Estimates for ideal, clean interfaces

ML-predicted r2SCAN+rVV10 predicts that a Li (100)/ZrNi3 (10-10) stack has an ideal work of separation (W_sep) of 2.16 J m⁻².

ML-predicted r2SCAN+rVV10 predicts that a NdPt2 (111)/HoTl (111) stack has an ideal work of separation (W_sep) of 3.46 J m⁻².

ML-predicted r2SCAN+rVV10 gives Be (0001)/Mo2C (111) (remark: this method has passed no lab check, and failed one on pairs that react) a separation work of 3.14 J m⁻².

ML-predicted r2SCAN+rVV10 predicts that a PtCoO2 (11-20)/Ag2F (10-10) stack has an ideal work of separation (W_sep) of 1.64 J m⁻².

ML-predicted r2SCAN+rVV10 predicts that an IrGe4 (0001)/NaI (100) stack (remark: this method failed a lab check: work of separation) has an ideal work of separation (W_sep) of 0.31 J m⁻².

ML-predicted r2SCAN+rVV10 predicts that Pnnm FeAs2(010) on R-3m B(10-11) has an ideal work of separation (W_sep) of 2.6 J m⁻².

ML-predicted r2SCAN+rVV10 gives a Ca (110)/ilmenite-type CaSnO3 (10-14) stack (remark: this method failed a lab check: work of separation) an ideal work of separation (W_sep) of 2.3 J m⁻².

ML-predicted r2SCAN+rVV10 predicts that Fd-3m HfW2(100) on C2/m Hf2Te(001) has an ideal work of separation (W_sep) of 2.59 J m⁻².

ML-predicted r2SCAN+rVV10 predicts that Fm-3m Pd(100) on F-43m ZnS(110) (remark: this method failed a lab check: work of separation) has an ideal work of separation (W_sep) of 1.76 J m⁻².

ML-predicted r2SCAN+rVV10 gives a Cu (111)/Re (10-10) stack an ideal work of separation (W_sep) of 4.01 J m⁻².

ML-predicted r2SCAN+rVV10 gives R-3m PdCoO2(0001) on Pnma NiSi(111) an ideal work of separation (W_sep) of 5.28 J m⁻².

ML-predicted r2SCAN+rVV10 predicts that a V3Si (110)/Sr3V2O8 (01-12) stack (remark: this method failed a lab check: work of separation) has an ideal work of separation (W_sep) of 1.81 J m⁻².

ML-predicted r2SCAN+rVV10 gives a Ta (110)/MnF2 (110) stack (remark: this method failed a lab check: work of separation) an ideal work of separation (W_sep) of 2.03 J m⁻².

ML-predicted r2SCAN+rVV10 predicts that P63/mcm Nb5N6(0001) on Pm-3m TiIr3(111) has an ideal work of separation (W_sep) of 2.98 J m⁻².

ML-predicted r2SCAN+rVV10 predicts that a HfSe3 (10-1)/cubic C (110) stack has an ideal work of separation (W_sep) of 1.63 J m⁻².

ML-predicted r2SCAN+rVV10 gives Cmce Ga(001) on R-3m KYS2(10-14) (remark: this method failed a lab check: work of separation) an ideal work of separation (W_sep) of 0.58 J m⁻².

ML-predicted r2SCAN+rVV10 gives a Ta3AlC2 (0001)/KMgF3 (100) stack (remark: this method failed a lab check: work of separation) an ideal work of separation (W_sep) of 0.84 J m⁻².

ML-predicted r2SCAN+rVV10 predicts that Ag (111)/Ti-ended Ti2GaC (0001) (remark: this method has passed no lab check, and failed one on pairs that react) has a separation work of 3.32 J m⁻².

ML-predicted r2SCAN+rVV10 predicts that a Ti2GaC (0001)/YRh2 (111) stack has an ideal work of separation (W_sep) of 3.65 J m⁻².

ML-predicted r2SCAN+rVV10 predicts that an InGaP2 (100) [zincblende (110)]/SiO2 (100) [I-42d] stack has an ideal work of separation (W_sep) of 1.42 J m⁻².

ML-predicted r2SCAN+rVV10 predicts that a CoSi2 (111)/GaP (110) stack (remark: this method failed a lab check: work of separation) has an ideal work of separation (W_sep) of 1.45 J m⁻².

ML-predicted r2SCAN+rVV10 predicts that P4/mmm FePt(101) on P63/mmc BaNiO3(10-10) (remark: this method failed a lab check: work of separation) has an ideal work of separation (W_sep) of 0.93 J m⁻².

ML-predicted r2SCAN+rVV10 gives a NdMg2 (100)/FePt (001) stack an ideal work of separation (W_sep) of 3.71 J m⁻².

ML-predicted r2SCAN+rVV10 gives an YPt3 (110)/Ag2O (110) stack (remark: this method failed a lab check: work of separation) an ideal work of separation (W_sep) of 3.13 J m⁻².